ordered Sc$_{0.25}$In$_{0.75}$N (Cm, monoclinic), (11$\bar{1}$) slab
functional: ML-r2SCAN
ionization energy: 5.09 eV

amorphous Cu$_{76}$P$_{24}$
functional: ML-r2SCAN
remark: a learned potential made the glass
density: 7.31 g/cm³

LiN$_{2}$OYZr (Imm2, orthorhombic)
functional: ML-r²SCAN and r²SCAN+rVV10
static dielectric constant: 29.8

nickel(001)/lanthanum oxybromide (001)
functional: ML-r²SCAN+rVV10 with HSE06 band edges
electron barrier: 1.42 eV

P$_{6}$Rh$_{7}$Sr$_{2}$ (P$\bar{4}$2$_{1}$m, tetragonal), (001) slab
functional: ML-r²SCAN+rVV10
surface energy: 1.30 J/m²

Y2IrAs3Ga4 (P-4m2)
functional: ML-r2SCAN
shear modulus: 29.9 GPa

amorphous Hf$_{0.73}$Mg$_{0.27}$O$_{0.692}$N$_{0.692}$
functional: ML-r2SCAN
remark: a learned potential made the glass
static dielectric constant: 21.8

magnesium aluminium oxide (P2$_{1}$/c, monoclinic), (001) slab, from the bulk band edges
functional: ML-r2SCAN
ionization energy: 8.09 eV